# Values estimated by a neural network for real and hypothetical materials (not calculations)

Task: estimate the ML-SCAN result for Be3TeO6 [No. 148].
Answer: mass per unit volume 4.5 g/cm^3

Q: What does ML-r²SCAN give for Te2WAl [No. 12]?
A: The electronic DOS at the Fermi energy is 0.23 per eV per atom.

Task: estimate the ML-r2SCAN+U result for CuCrF5 [No. 15].
Answer: Pugh's ductility index (B/G) 2.2

Task: estimate the ML-r²SCAN result for Mg3Si12Pd18Au [C2].
Answer: volume-specific absorption cross-section σ_abs/V of a small sphere in H₂O (400–700 nm) 17 μm²/μm³

Task: estimate the ML-r²SCAN result for MgCoSi [No. 62].
Answer: Re εr at 633 nm wavelength -2

Q: What does ML-r²SCAN give for Cs6PS5I [P21/c]?
A: The electron polaron mass is 1.4 mₑ.

Task: estimate the ML-r²SCAN result for Zr3Ir4 [No. 139].
Answer: imaginary dielectric function ε2 (interband only) at 0.5 eV 71

Q: What does ML-r2SCAN+rVV10 with HSE06 band edges give for F substituting for Te (F_Te) in HgBeTe2 [No. 122] (in the growth that favours it most) (remark: further charges may be stable)?
A: The energy of formation for net charge 0 with the electron chemical potential at the VBM is 2.4 eV.

Task: estimate the ML-r2SCAN shifted to the HSE06 gap result for K3InAs2 [No. 14].
Answer: n(0) 2.6

Q: What does ML-r2SCAN+rVV10 with HSE06 band edges give for I41md NbP(101) on F-43m BAs(110) (remark: this method failed a lab check)?
A: The p-type barrier height is 0.5 eV.

Task: estimate the ML-rev-vdW-DF2 result for BaNdCu8As4 [No. 166].
Answer: volume per atom 17 Å³/atom

Q: What does ML-r²SCAN give for MoPd6Sn [No. 123]?
A: The energy width of the spin-wave spectrum is 177 meV.

Q: What does ML-r²SCAN give for K2BaF4 [No. 139] (at 300 K)?
A: The phonon frequency at which cumulative κ_lat reaches 90% of the total is 154 cm-1.

Task: estimate the ML-r²SCAN result for Cu2BeSiTe2S2 [No. 5].
Answer: maximum longitudinal piezoelectric coefficient d33* 1 pC/N

Q: What does ML-r2SCAN with HSE06 band edges give for a Sn-on-P antisite (Sn_P) in chalcopyrite MgSnP2 (in the growth that favours it most) (remark: further charges may be stable)?
A: The energy of formation for net charge 0 with the electron chemical potential at the VBM is 1.7 eV.

Q: What does ML-r2SCAN + spin-orbit coupling give for Bi2Se2Te [No. 62]?
A: The band gap Eg including spin-orbit coupling (r2SCAN) is 0.5 eV.